Au12PtTi6 (#148) by ML-r2SCAN -> density 14.7 g/cm³
Ti5ZnSi4 (#123) by ML-r2SCAN -> density 4.67 g/cm³